Fm-3m K2Te(111) on P63/mmc BN(0001) was studied in ML-r²SCAN+rVV10 with HSE06 band edges, where its valence band step from BN to K₂Te equals 2.9 eV.

Within ML-r²SCAN+rVV10 with HSE06 band edges, Fm-3m LiH(100) on P63/mmc TlInS2(0001) is found to have a valence band step from TlInS₂ to LiH of -1.0 eV.

Within ML-r²SCAN+rVV10 with HSE06 band edges, R-3m CaGa2As2(11-20) on I-42d CuAlS2(110) is found to have a valence band step from CuAlS₂ to CaGa₂As₂ of 2.0 eV.

Within ML-r²SCAN+rVV10 with HSE06 band edges, Pm-3m Ca₃SnO (110)/P6₃/mmc tungsten diselenide (0001) is found to have a valence band step from WSe₂ to Ca₃SnO of 1.5 eV.

Within ML-r²SCAN+rVV10 with HSE06 band edges, R-3 MgPSe₃ (0001)/P4₁2₁2 silica (001) is found to have a valence band step from SiO₂ to MgPSe₃ of 2.9 eV.

P63/mmc Na3Sb(0001) on F-43m ZnSe(110) was studied in ML-r²SCAN+rVV10 with HSE06 band edges, where its valence band step from ZnSe to Na₃Sb equals 1.7 eV.

P6₃mc cadmium bromide (0001) [4H polytype]/P4/nmm lanthanum copper oxysulfide (001) was studied in ML-r²SCAN+rVV10 with HSE06 band edges, where its valence band step from LaCuOS to CdBr₂ equals -3.3 eV.

I4/mcm tribarium silicate (110)/P6₃/mmc silver cobalt oxide (0001) was studied in ML-r²SCAN+rVV10 with HSE06 band edges, where its valence band step from AgCoO₂ to Ba₃SiO₅ equals -0.8 eV.

P-3m1 samarium oxysulfide (0001)/R-3c Ba₃W₂O₉ (11-23) was studied in ML-r²SCAN+rVV10 with HSE06 band edges (remark: 4f levels left out), where its valence band step from Ba₃W₂O₉ to Sm₂O₂S equals 1.7 eV.

R-3c alumina (01-12)/R-3m KPrTe₂ (10-14) was studied in ML-r²SCAN+rVV10 with HSE06 band edges (remark: 4f levels left out), where its valence band step from KPrTe₂ to Al₂O₃ equals -3.5 eV.

Within ML-r²SCAN+rVV10 with HSE06 band edges, Fm-3m sodium chloride (110)/P6₃mc cadmium oxide (0001)A, lattice match 2 is found to have a valence band step from CdO to NaCl of -1.7 eV.

P-3m1 La2O3(0001) on Fd-3m C(100) was studied in ML-r²SCAN+rVV10 with HSE06 band edges, where its valence band step from C to La₂O₃ equals -1.8 eV.

Pm-3m strontium titanate (100)/I-42d copper indium diselenide (101) was studied in ML-r²SCAN+rVV10 with HSE06 band edges, where its valence band step from CuInSe₂ to SrTiO₃ equals -1.9 eV.

Within ML-r²SCAN+rVV10 with HSE06 band edges, Imma barium metaplumbate (001)/R-3m Ba₂NF (0001) is found to have a valence band step from Ba₂NF to BaPbO₃ of -1.1 eV.

P4bm Ba₂TiSi₂O₈ (100)/Fm-3m lead sulfide (100) was studied in ML-r²SCAN+rVV10 with HSE06 band edges, where its valence band step from PbS to Ba₂TiSi₂O₈ equals -3.9 eV.

I4/mmm Bi2O2Se(103) on I-42d CuBS2(103) was studied in ML-r²SCAN+rVV10 with HSE06 band edges, where its valence band step from CuBS₂ to Bi₂O₂Se equals -0.3 eV.

Pnma strontium zinc oxide (001)/Fd-3m carbon (111), lattice match 2 was studied in ML-r²SCAN+rVV10 with HSE06 band edges, where its valence band step from C to SrZnO₂ equals -0.9 eV.

Pnma strontium yttrium oxide (001)/Pbcm CaNb₂O₄ (100) was studied in ML-r²SCAN+rVV10 with HSE06 band edges, where its valence band step from CaNb₂O₄ to SrY₂O₄ equals -3.6 eV.

Within ML-r²SCAN+rVV10 with HSE06 band edges, P42/nmc ZrO2(001) on F-43m ZnTe(110) is found to have a valence band step from ZnTe to ZrO₂ of -3.6 eV.

Within ML-r²SCAN+rVV10 with HSE06 band edges, P4mm barium titanate (110)/F-43m boron nitride (100), lattice match 2 is found to have a valence band step from BN to BaTiO₃ of -2.0 eV.

R-3m NaInS₂ (10-14)/Ia-3 yttrium oxide (110) was studied in ML-r²SCAN+rVV10 with HSE06 band edges, where its valence band step from Y₂O₃ to NaInS₂ equals 1.2 eV.

Within ML-r²SCAN+rVV10 with HSE06 band edges, Im-3 IrAs3(100) on Fm-3m AgCl(100) is found to have a valence band step from AgCl to IrAs₃ of 1.5 eV.

P4₂/mnm magnesium antimonate (001)/Pa-3 magnesium ditelluride (100) was studied in ML-r²SCAN+rVV10 with HSE06 band edges, where its valence band step from MgTe₂ to MgSb₂O₆ equals -2.7 eV.

Within ML-r²SCAN+rVV10 with HSE06 band edges, C2/m scandium disilicate (110)/Fm-3m lithium hydride (100), lattice match 2 is found to have a valence band step from LiH to Sc₂Si₂O₇ of -2.8 eV.